{"compound": "Nb3Ba on amorphous ZrO2", "method": "ML-r2SCAN", "remark": "a learned potential made the glass; this method failed a lab check", "effective work function [eV]": 3.6}
{"compound": "MgCd2S3", "space_group": "Imm2, orthorhombic", "system": "point defect Ag_Mg, in the growth that favours it most", "method": "ML-r2SCAN+rVV10 with HSE06 band edges", "remark": "further charges may be stable", "midgap formation energy [eV]": 0.7}
{"compound": "Gd3YN4", "space_group": "Fm-3m", "system": "Sn on N's site", "method": "ML-DD-RSH-CAM", "remark": "further charges may be stable", "(+/0) charge transition level above the VBM [eV]": 0.7}
{"compound": "SrCa3MgO5", "space_group": "C2/m, monoclinic", "system": "(10-1) surface plane, from the bulk band edges", "method": "ML-r2SCAN", "VBM depth below vacuum [eV]": 4.2}
{"compound": "Tm contact on c-BN (001)", "method": "ML-r2SCAN with HSE06 band edges", "remark": "this method failed a lab check; 4f levels left out", "n-type barrier height [eV]": 3.4}
{"compound": "Hf7MoO16", "space_group": "Fm-3m", "method": "ML-r2SCAN, quasi-harmonic to first order", "mean linear thermal expansion coefficient at room temperature from r2SCAN [ppm/K]": 8}
{"compound": "Ag2BeGeS4", "space_group": "I-42m, tetragonal", "system": "(100) surface plane", "method": "ML-r2SCAN+rVV10", "surface energy σ [J/m^2]": 0.6}
{"compound": "CdZn2O3", "space_group": "Cmc2_1, orthorhombic", "method": "ML-DD-r2SCANH with spin-orbit coupling", "estimated band gap E_g [eV]": 2.4}
{"compound": "interface of InGaAs (In fraction 0.125) with InAlAs (In fraction 0.3125), pseudomorphic on InP(001)", "method": "ML-HSE06 + spin-orbit coupling", "remark": "this method failed a lab check", "valence band offset E_v(In0.125Ga0.875As) − E_v(In0.3125Al0.6875As) [eV]": 0.4}
{"compound": "Sr2Bi2O7", "space_group": "Imma, orthorhombic", "system": "point defect N_O", "method": "ML-r2SCAN with HSE06 band edges", "remark": "further charges may be stable", "(+/0) charge transition level above the VBM [eV]": 1.3}
{"compound": "In4PH4I5", "space_group": "P2_1, monoclinic", "method": "ML-HSE06", "estimated band gap E_g [eV]": 2.2}
{"compound": "Cl2Sb3Se", "space_group": "P-62c, hexagonal", "method": "ML-r2SCAN+rVV10", "G-modulus [GPa]": 9}